However they are worded, all statements below give machine-learned estimates of the named method's results, not calculations or measurements. Some random noise has been added.

In the ML-DFT (r2SCAN) description of substitutional Sn on the Si site at the boundary between Si(110) and a film of Cr3Si (remark: an idealized interface), the interface segregation energy (lowest-energy interface site minus semiconductor bulk site) is -0.6 eV.
ML-hybrid DFT (HSE06) predicts the binding energy of the complex for neutral defects (positive = bound) for the Al_Ge-Si_Ge complex in diamond-cubic Ge (Fd-3m) to be 0.01 eV.
In ML-DFT (r2SCAN), the dopant segregation energy associated with the Pb/Si(001) heterointerface hosting Ge substituting for Si (remark: an idealized interface) is -0.5 eV.
For the fluorine–copper complex (Fᵢ–Cuᵢ) in Si, the complex binding energy (positive = bound) for neutral pair from neutral constituents expected from ML-hybrid DFT (HSE06) is 0.8 eV.
For the total binding energy (neutral cluster relative to all its separate neutral parts, positive if bound) for a monovacancy with two Se substituted in its first shell in diamond-cubic germanium (Fd-3m, No. 227), the ML-hybrid DFT (HSE06) value is about 4.5 eV.
In the case of the Mo_i defect at the NbH2 (relaxed from COD 9009022)/Si(110) interface (remark: an idealized interface), the segregation energy per atom (most stable interface position minus a position inside the semiconductor) from ML-DFT (r2SCAN) is about -1.84 eV.
For the complex formed by interstitial chlorine and barium on a lattice site (Cl$_{i}$–Ba$_{Si}$) in Si, we find the ML-hybrid DFT (HSE06) binding energy of the complex (neutral defects, > 0 is attractive) to be 2.2 eV.
Going by ML-r2SCAN+rVV10, the impurity-modified work of separation for the Cu(111)/SnO2(101) boundary decorated with an amount of S equivalent to 0.20 ML (remark: this method failed a lab check: a work of adhesion's change between two substrates) should be 1.1 J/m2.
[ML-hybrid DFT (HSE06)] The binding energy (positive if they attract) (between neutral defects) for a titanium–zirconium defect pair (Ti$_{Ga}$–Zr$_{i}$) in CuAu-I ordered In$_{0.5}$Ga$_{0.5}$As (P-4m2, no. 115, modeled as an ordered alloy) is 0.33 eV.
For the relaxed work of adhesion of the In(101)/Nb-terminated NbB2(0001) interface after the addition of an amount of Cr equivalent to 1/4 ML (remark: not checked against measurements), ML-DFT (r2SCAN) yields 3.0 J/m2.
This section concerns O_i-Ba_Si in diamond cubic Si, whose binding energy (positive = bound) for neutral pair from neutral constituents in ML-hybrid DFT (HSE06) is about 1.5 eV.
